crystal, space group, case, theory, remark, result
AuCu₃Rh, #107, -, ML-r²SCAN, -, plasma energy ħω_p 5.1 eV
Li (110) on top of LiAlO₂ (100), -, -, ML-r²SCAN+rVV10, this method failed a lab check, separation work 0.5 J/m²
AsInNi₃, #57, (011) facet, ML-RPBE, -, DFT-RPBE adsorption energy E_ads of H -0.4 eV
Pt₁₆Sn₁₆Sr₇Y, #11, -, ML-r²SCAN, -, predicted band-gap energy 0.0 eV
CeRuGe2, P21/m, -, ML-r²SCAN, -, plasma energy ħω_p 2.2 eV
GeS₆SiSn, #2, 300 K, ML-r²SCAN+rVV10, -, lattice contribution to thermal conductivity in the isotopically pure limit 1.8 W/(m·K)
GaMo₂O₈Rb, #164, "neutral O vacancy, O-rich", ML-r²SCAN, -, E_form 4.9 eV
C₄Nb₆Ni, #63, -, ML-r²SCAN, -, predicted band-gap energy 0.0 eV
PH4P2SeO2F5, P21/m, -, ML-r²SCAN+rVV10, -, effective hole mass 3.0 m₀
Cu₃Li₃NaRb₁₂Sc₃, #51, -, ML-r²SCAN, -, Drude plasma frequency calculated with r2SCAN 1.7 eV
Ni(111) on Ta2C(01−11) (anti-CdI2 structure), -, -, ML-r²SCAN+rVV10, this method failed a lab check, separation work 4.3 J/m²
Au2CO, I-42d, (103) surface, ML-r²SCAN, -, surface energy γ 0.3 J/m²
La8Zn2SiO3, Pnma, -, ML-HSE, -, predicted band-gap energy 0.0 eV
YGe, Pnma, (210) surface, ML-r²SCAN+rVV10, -, work function φ 3.8 eV
glassy Se₄₇S₂₂Ge₁₆Te₁₅, -, -, ML-r²SCAN+rVV10, a learned potential made the glass, tensile modulus 14 GPa
amorphous Ga43In29Si28 oxide, -, -, ML-r²SCAN+rVV10, a learned potential made the glass, ΔE_f -2.2 eV atom⁻¹
MnRu₄Si₃, #139, -, ML-r²SCAN, -, ΔH_f -0.6 eV atom⁻¹
Zn2SnS2Cl4, P42/nmc, -, ML-r²SCAN and r²SCAN+rVV10, -, electronic part of the relative permittivity (ε_el) 3.7
KIr2ZnGe2, P4/nmm, -, ML-r²SCAN+rVV10, -, ΔH_f -0.3 eV atom⁻¹
tetragonal Sn (110) on top of hexagonal Si₃N₄ (10-10), -, -, ML-r²SCAN+rVV10, this method failed a lab check, ideal work of separation (W_sep) 1.8 J/m²
HfO₅WZr₂, #12, -, ML-HSE, -, predicted band-gap energy 0.0 eV
As₄CdSi₂Zn, #82, -, ML-r²SCAN, -, m_e* 0.15 m₀
O₅Si₂Sr, #2, -, ML-r²SCAN, -, m_e* 0.5 m₀
Fe3Rh7, Im-3m, (211) surface, an ML model of the study of adsorption in HSE06 (starting from r²SCAN+rVV10's structures), -, CO adsorption energy (HSE06) -2.2 eV
Ba9Hf2Bi3N2O, I4/mmm, -, ML-r²SCAN+rVV10, -, predicted band-gap energy 0.0 eV
FeGe₂La₆S₁₄, #143, Ge-on-La antisite defect, ML-HSE, further charges may be stable, ε(+1/0) − E_v 0.5 eV
CaCd(AsO4)F, C2/c, "O on F's site, in the growth that favours it most", ML-r²SCAN with HSE06 band edges, further charges may be stable, E_form (E_F at midgap) 1.4 eV
amorphous Al84Na9Ge7 oxide, -, -, ML-r²SCAN+rVV10, a learned potential made the glass, ΔE_f -3.0 eV atom⁻¹
orthorhombic Na₂S₅ (110) on top of rhombohedral Bi₂Se₃ (0001), -, -, ML-r²SCAN+rVV10, this method failed a lab check, ideal work of separation (W_sep) 0.2 J/m²
Mn₄₂Mo₇SrZn₁₄, #99, -, ML-r²SCAN, -, bulk elastic modulus 88 GPa
Li2Zr11AgS17, F-43m, -, ML-r²SCAN, -, bulk elastic modulus 78 GPa
strontium selenogallate, #62, -, ML-HSE, -, predicted band-gap energy 2.5 eV